CoNiRh3Y2 [Pn-3m] | ML-DFT (r2SCAN) | estimated E_g: 0.00 eV
Bi2FeRuTe6 [Pc] | ML-r2SCAN+rVV10 | estimated E_g: 0.00 eV
ClF2Sb2 [I4/mmm] | ML-r2SCAN+rVV10 | estimated E_g: 0.00 eV
Co2SnB [Pmmn] | ML-DFT (r2SCAN) | estimated E_g: 0.00 eV
O3Ta4 [I4/mmm] | ML-DFT-PBEsol | estimated E_g: 0.00 eV
BeCu [Cmcm] | ML-DFT (r2SCAN) | estimated E_g: 0.00 eV
Tc3Si [P42/n] | ML-DFT (r2SCAN) | estimated E_g: 0.00 eV
HfMnPd2 [P4/mmm] | ML-DFT (r2SCAN) | estimated E_g: 0.00 eV